# Properties predicted by machine learning for possibly hypothetical materials (not first-principles results)

## monolayer α-In2Se3 (octahedral In down) on Rh(111)
ML-r²SCAN+rVV10 results
work of separation without relaxation: 1.82 J/m²

## monolayer MoS2 on Cu3Au(111)
ML-r²SCAN+rVV10 results
work of separation without relaxation: 0.84 J/m²

## monolayer ZrS3 on TiN(100)
ML-r²SCAN+rVV10 results
work of separation without relaxation: 1.31 J/m²

## monolayer MoTe2 on Fe(100)
ML-r²SCAN+rVV10 results
work of separation without relaxation: 1.21 J/m²

## Pt (100)/monolayer GaS
ML-r²SCAN+rVV10 results
work of separation without relaxation: 1.28 J/m²

## Pb (110)/monolayer MoSSe (Se side down)
ML-r²SCAN+rVV10 results
work of separation without relaxation: 0.42 J/m²

## monolayer GeS on Au(100)
ML-r²SCAN+rVV10 results
work of separation without relaxation: 0.98 J/m²

## ZrSiTe/monolayer PtSe₂
ML-r²SCAN+rVV10 results
work of separation without relaxation: 0.27 J/m²

## Sb (011̄2)/monolayer SnSe
ML-r²SCAN+rVV10 results
work of separation without relaxation: 0.46 J/m²

## monolayer PtSe2 on TiN(100)
ML-r²SCAN+rVV10 results
work of separation without relaxation: 1.02 J/m²

## Rh (110)/monolayer Bi₂Se₃
ML-r²SCAN+rVV10 results
work of separation without relaxation: 3.55 J/m²

## Al (100)/monolayer SnS
ML-r²SCAN+rVV10 results
work of separation without relaxation: 0.50 J/m²

## Sn (100)/monolayer h-BN
ML-r²SCAN+rVV10 results
work of separation without relaxation: 0.30 J/m²

## Pb (110)/monolayer WSi₂N₄
ML-r²SCAN+rVV10 results
work of separation without relaxation: 0.29 J/m²

## IrO₂ (110)/monolayer MoSi₂N₄
ML-r²SCAN+rVV10 results
work of separation without relaxation: 0.51 J/m²

## Nb (100)/monolayer ZrS₃
ML-r²SCAN+rVV10 results
work of separation without relaxation: 6.47 J/m²